Machine-learning estimates, not calculations

4H-silicon carbide in P6_3mc, #186, (Au_{Si}–Ge_{C}) defect complex by estimated hybrid DFT (HSE06) → pairing energy ((Au_{Si}–Ge_{C})^+ formed from Au_{Si}^0 + Ge_{C}^+, > 0 is attractive) 1.33 eV
beta-silicon nitride in P6_3/m, #176, (La_{Si}–Ti_{Si}) defect complex by ML-predicted hybrid DFT (HSE06) (remark: shallow levels aren't counted) → (−/2−) thermodynamic transition level above the valence band edge 4.24 eV
rutile tin dioxide in P4_2/mnm, #136, (Vac_{Sn}–C_{i}) defect complex by ML-hybrid DFT (HSE06) → pairing energy ((Vac_{Sn}–C_{i})^3+ formed from Vac_{Sn}^- + C_{i}^4+, > 0 is attractive) 5.19 eV
CuAu-I ordered In0.5Ga0.5As, (Be_{Ga}–Y_{In}) defect complex, ordered alloy phase by estimated hybrid DFT (HSE06) → pairing energy ((Be_{Ga}–Y_{In})^- formed from Be_{Ga}^- + Y_{In}^0, > 0 is attractive) 0.02 eV
magnesium oxide (MgO), Nb diffusing interstitially, charge state +5 by ML-predicted hybrid DFT (HSE06) → migration barrier 3.55 eV
ZnO in P63mc, Cr migration by the interstitial mechanism, wurtzite, charge +1 by estimated DFT (r2SCAN) → migration barrier 0.63 eV
anatase titanium dioxide in I4_1/amd, #141, (C_{O}–Be_{i}) defect complex by ML-predicted hybrid DFT (HSE06) (remark: shallow levels aren't counted) → (6+/2+) thermodynamic transition level above the valence band edge 2.91 eV
bixbyite scandium oxide, (I_{O}–Vac_{Sc}) defect complex by surrogate hybrid DFT (HSE06) (remark: shallow levels aren't counted) → (3+/2+) thermodynamic transition level above the valence band edge 0.47 eV